Estimates, from a fitted model

Columns: ML-estimated formation energy [eV atom⁻¹]; ML-estimated Debye temperature [kelvins]; ML-estimated melting point T_m [K]; ML-estimated polycrystalline shear modulus [GPa]
ScBr3 = -2.0 170 1009 10
AgH2F3 = -1.5 210 405 7.4
AgCO = -0.33 230 849 17
CaLa3Br2Cl9 = -2.7 220 1001 15
AgSn3 = -0.02 170 522 14
CaFe12O19 = -1.8 580 1715 76
LaTe4 = -1.0 170 1274 21
ErSc4 (P4/mbm) = -0.12 280 1593 30
Cs3GaN2 = -0.26 140 803 9
NbAlRh2 = -0.74 340 2035 90
Cu2GeSe4 = -0.27 210 844 18
Ca4Sb3 = -1.1 230 1686 22
TlCl3 = -0.8 120 437 6.1
RuO4 = -0.64 200 323 9
GdTi2 = -0.06 260 1593 31
La9.852Li6.568Si4 = -0.41 230 1127 21
CuAs0.8P0.2O5.5H4 = -1.2 400 742 23
Mo3Pd = -0.01 370 1982 90
LuPt5 = -0.56 260 2224 90
Gd3.7Ga4.3O12 = -3.0 490 2083 90
Cs8Cd3Pb2Br18 = -1.6 120 802 7.2
Sr2SmSbO6 = -3.0 450 2396 69
K2TiBr6 = -1.7 150 815 7.2
Mn5.82Sm0.18N5.4 = -0.46 600 1666 110
YRe2 = -0.19 260 2670 63
RbAgWO4 = -1.8 180 958 11
GaCo2W (Fm-3m) = -0.18 350 1712 90
Sb4Os5 = 0.07 260 1799 73
GeSnS (Pnna) = -0.29 250 810 23
CrCo2 = 0.05 560 1622 120
OSeCa = -2.0 300 1272 27
Be2V2O7 (C2/m) = -2.6 510 1155 37